# Learned estimates of DFT results for real and hypothetical materials (not first-principles results)

## Cl2 O6 Pb1 Se2 (space group R-3m)
ML-r²SCAN shifted to the HSE06 gap results
refractive index at 589 nm (along c): 1.92

## Ni1 O6 Se1 Zr1 (space group P-31c)
ML-r²SCAN+U shifted to the HSE06 gap results
refractive index at 589 nm (along c): 2.03

## Na3 O3 S1 V1 (space group R3c)
ML-r²SCAN shifted to the HSE06 gap results
refractive index at 589 nm (along c): 1.96

## Sr4CuO5 (space group Cmcm)
ML-r²SCAN shifted to the HSE06 gap with spin–orbit coupling results
refractive index at 589 nm (along c): 2.04

## Pb2 S3 Sr1 (space group P-3m1)
ML-r²SCAN shifted to the HSE06 gap results
refractive index at 589 nm (along c): 3.25

## MgAl4S7 (space group Pmn21)
ML-r²SCAN+rVV10 shifted to the HSE06 gap results
refractive index at 589 nm (along c): 2.13

## Br6 Na1 Sr1 Y1 (space group P-31c)
ML-r²SCAN+rVV10 shifted to the HSE06 gap results
refractive index at 589 nm (along c): 1.81

## Cu3AlI4 (space group C2)
ML-r²SCAN+rVV10 shifted to the HSE06 gap results
refractive index at 589 nm (along c): 2.41